A fitted model's guesses (not calculations):

Cs₃KRu₂O₈ (P3̄m1, no. 164) by ML-DFT (r2SCAN) (remark: without LO-TO splitting) => maximum zone-center phonon frequency (no LO-TO splitting) 869 cm⁻¹
Sc₂₅Ti₃Al₁₈Ga₁₂Ni₂ (Pmma, no. 51) by ML-DFT (r2SCAN) => shear modulus 66 GPa
Ge₀.₉Al₀.₁O₁.₉₅ gate dielectric on 4H-SiC by ML-r²SCAN with hybrid band edges (remark: a learned potential made the glass; this method failed a lab check) => CBM of the insulator relative to the semiconductor 0.08 eV
AlCr₃VS₈ (101̄1) surface (R3m, no. 160) by ML-DFT (r2SCAN) => surface energy per unit area 0.62 J/m2
Li in Ag at 850 K by ML-DFT (r2SCAN) => free energy of solute segregation to grain boundaries -0.08 eV
SrLaPd4Ir2 (P4/mmm), (100) surface by ML-DFT (r2SCAN) => work function Φ 3.56 eV
CaAg/c-BN(001) by ML-r²SCAN with HSE06 band edges (remark: this method failed a lab check) => barrier height Φ_Bn 3.10 eV
Ti₂GeO₆ (101̄1) surface (P3̄1m, no. 162) by ML-DFT (r2SCAN) => NH₃ adsorption energy (r2SCAN) -1.26 eV
monolayer MoTe₂/Ga(010) by ML-r²SCAN+rVV10 => unrelaxed work of adhesion 0.64 J/m2
Cu₂UO₂(AsO₄)₂ (C2/m, no. 12) by ML-DFT (r2SCAN) => effective mass of electrons 11.1 m0
CoSi2 on InP(110) by ML-DFT (r2SCAN) => γ_int 1.49 J/m2
Ge₂₇Sb₁₄Sn₅Se₅₄ glass by ML-r²SCAN with HSE06's shift (remark: a learned potential made the glass; this method failed a lab check) => predicted optical band gap E_g from the Tauc plot 1.03 eV
NiP₂O₄ (P2₁/c, no. 14), Si-for-P substitution (Si_P) by ML-r²SCAN+rVV10 with HSE06 band edges (remark: further charges may be stable) => acceptor ionization energy (0/-) 1.75 eV
Ca₄NbCu₄Rh₆ (R3̄m, no. 166) by ML-DFT (r2SCAN) => predicted band-gap energy 0.00 eV
Ta2O5 (Cm), Cr on Ta's site by ML-r²SCAN with HSE06 band edges (remark: further charges may be stable) => acceptor ionization energy (0/-) 2.10 eV
La₃Au/ZrO₂ by ML-DFT (r2SCAN) (remark: a learned potential made the glass; this method failed a lab check) => effective work function 3.57 eV